{"formula": "CdSe", "sg": "P6₃mc", "xc": "ML-r2SCAN+rVV10", "mean linear CTE at room temperature [10⁻⁶/K]": 3.3}
{"formula": "Ba₄P₆N₁₂S", "sg": "I4̄3m", "case": "evaluated at temperature T = 300 K", "xc": "ML-r²SCAN", "phonon thermal conductivity of the isotopically pure crystal [W/(m K)]": 6.7}
{"formula": "C13H9CoN5O5", "sg": "C2/c", "xc": "ML-r2SCAN+rVV10", "CBM effective mass [m₀]": 9.0}
{"formula": "HfZr2Ni4Bi4", "sg": "I-42m", "xc": "ML-r²SCAN", "ion-clamped dielectric constant (r²SCAN)": 20.8}
{"formula": "PbCoFe₄O₈", "sg": "R3m", "case": "evaluated at temperature T = 300 K", "xc": "ML-r2SCAN+U", "phonon thermal conductivity of the isotopically pure crystal [W/(m K)]": 4.8}
{"formula": "ScRu₃Mg₃As₄", "sg": "P6̄m2", "xc": "ML-LDA", "predicted band gap E_g [eV]": 0.00}
{"formula": "Bi(0001) on TiAl-ended Ti3AlN(001) (antiperovskite structure)", "xc": "ML-r2SCAN+rVV10", "remark": "this method failed a lab check", "work of separation W_sep [J m-2]": 1.28}
{"formula": "Sr₄YScIn₆Sn₈", "sg": "P3m1", "xc": "ML-r²SCAN", "free-carrier plasma frequency [eV]": 1.76}